# Machine-learning estimates (not simulated directly)

Task: estimate the ML-r2SCAN meta-GGA result for the scandium aluminum molybdenum fluoride ScAl<sub>2</sub>MoF<sub>13</sub> (C2/m).
Answer: valence-band hole effective mass 25 m_0

Q: What does ML-r2SCAN meta-GGA give for K<sub>2</sub>As<sub>2</sub>P (Fmmm) (at 300 K)?
A: The κ<sub>lat</sub> without phonon-isotope scattering is 0.8 W/m·K.

Task: estimate the ML-HSE06 hybrid DFT result for the (110) surface of gallium palladium oxide Ga<sub>4</sub>PdO<sub>7</sub> (P4<sub>2</sub>/mnm) (from the bulk band edges).
Answer: E<sub>vac</sub> − E<sub>VBM</sub> 7.1 eV

Task: estimate the ML-r²SCAN+rVV10 result for Fe<sub>2</sub>Pb<sub>2</sub>SBr<sub>5</sub>Cl (Immm).
Answer: shear modulus of elasticity 15 GPa

Task: estimate the ML-r2SCAN meta-GGA result for Mg<sub>2</sub>Cd<sub>4</sub>Hg<sub>2</sub>TeSe<sub>7</sub> (P-1) (temperature: 300).
Answer: average LTC at 300 K excluding isotope scattering, from r2SCAN Boltzmann transport calculations 0.9 W/m·K

Q: What does ML-HSE06 hybrid DFT give for the calcium manganese beryllium nitride Ca<sub>2</sub>MnBe<sub>3</sub>N<sub>4</sub> (P1)?
A: The estimated energy band gap is 2.0 eV.

Q: What does ML-DFT (PBEsol) give for the zirconium vanadium tungsten carbide Zr<sub>6</sub>V<sub>6</sub>W<sub>4</sub>C<sub>11</sub> (P-3m1)?
A: The electrical resistivity at 300 K is 32 μΩ cm.

Q: What does ML-HSE06 hybrid DFT give for Cs3Nb2I9 (P-1)?
A: The estimated energy band gap is 1.2 eV.

Task: estimate the ML model of a dielectric-dependent hybrid + SOC result for β-Al1.25In0.25Ga0.5O3/β-Al1.25Ga0.75O3 on β-Al0.75In0.5Ga0.75O3(−201) (remark: this method failed a lab check).
Answer: valence band discontinuity ΔE<sub>v</sub> (positive if higher in β-Al<sub>1.25</sub>In<sub>0.25</sub>Ga<sub>0.5</sub>O<sub>3</sub>) 0.1 eV

Task: estimate the ML model of the study of a defect (r²SCAN+rVV10, against HSE06's band edges, with one trapped carrier's self-interaction removed) result for K on the Cd site (K<sub>Cd</sub>) in ordered Mg<sub>0.75</sub>Cd<sub>0.25</sub>Se (P-43m) (remark: further charges may be stable).
Answer: defect formation energy at mid-gap under the most favorable growth conditions 1.7 eV

Q: What does ML-r2SCAN meta-GGA give for a dilute Si solute in Mn (I41/amd)?
A: The E<sub>sol</sub> relative to the pure solute element is -0.8 eV.

Q: What does ML-r²SCAN+D3 give for S<sub>67</sub>As<sub>33</sub> glass (remark: a learned potential made the glass)?
A: The energy of formation per atom is 0.0 eV/atom.

Task: estimate the ML-r²SCAN+rVV10 result for 1L-ZrS<sub>3</sub> contacted by AuIn<sub>2</sub>(111).
Answer: unrelaxed work of separation W<sub>sep</sub> 0.4 J/m^2

Task: estimate the ML-r²SCAN+rVV10 with HSE06 band edges result for 1L-MoTe<sub>2</sub> contacted by In(001) (remark: this method failed a lab check).
Answer: Schottky barrier height for electrons 0.5 eV

Task: estimate the ML-HSE06 hybrid DFT result for LiSiBS4 (Pm).
Answer: electronic contribution to the dielectric constant 4.5

Task: estimate the ML-r2SCAN meta-GGA result for the calcium rhodium nitride Ca<sub>6</sub>Rh<sub>2</sub>N (P2<sub>1</sub>/c).
Answer: plasma frequency ω<sub>p</sub> 2.2 eV